LaPO4 in No. 112
functional: ML-r2SCAN shifted to the HSE06 gap with spin–orbit coupling
direct contribution to the absorption coefficient at 589 nm: 0.0 per μm

Sr8IrAgCu2 in No. 10
functional: ML-r2SCAN
density of electronic states at εF: 0.543 per eV per atom

TiAl(101) coating on VC(001)
functional: ML-r2SCAN+rVV10
remark: this method failed a lab check
work of adhesion Wad (at most 2γ_metal): 2.97 J m-2

Mo5NiPd4 in No. 1
functional: ML-r2SCAN
Young's modulus E: 253 GPa

Ca3SiO in No. 62, neutral missing Si atom, silicon-rich environment
functional: ML-r2SCAN+rVV10
total moment difference (final − initial): 0.00 Bohr magnetons

SrRu4Ge6 in No. 121
functional: ML-r2SCAN
best-axis ρλ: 59.1 ×10⁻¹⁶ Ω m²

Ti9MnInCo4Cu3 in No. 186
functional: ML-r2SCAN
stiffness coefficient c44: 54.4 GPa

Cu2Mg2SiO5 in Ama2
functional: ML-r2SCAN
cell volume per atom: 11.5 Å³/atom